Estimates from a network trained on simulations (not first-principles results).

Compound  Symmetry  Case  Theory  Remark  Result
Bi2Ca2ClO12P3  Cm, monoclinic  Ca vacancy, in the growth environment that most promotes this defect  ML-r2SCAN with HSE06 band edges  further charges may be stable  formation energy ΔEf with the Fermi level at the center of the bandgap 0.32 eV
Bi2CdTe4(10-11) surface  R-3m, rhombohedral  -  ML-r2SCAN+rVV10  -  surface formation energy 0.43 J m-2
I4mm Pb2ZrTiO6(110) [perovskite (100)] on P63/mmc MoSe2(0001), fit 2  -  -  ML-r2SCAN+rVV10  this method failed a lab check  work of separation 0.50 J m-2
crystalline Nb3TaC4 in contact with amorphous HfO2  -  -  ML-DFT (r2SCAN)  a learned potential made the glass; this method failed a lab check  effective work function 4.05 eV